Rough figures, taken from calculations and perturbed at random

[approximate HSE06] 4H-SiC, Cl_C-V_Si complex (remark: v_Si can rearrange into a lower defect): energy lowering upon pairing, Cl_C(+1) + v_Si(-2) → Cl_C–v_Si(-1) = 6.69 eV
[approximate HSE06] monoclinic HfO2 (P21/c), 1NN complex of the Ca-on-Hf substitution with the Sc_Hf substitutional defect: pair binding energy for a Fermi level at mid-gap = -0.5 eV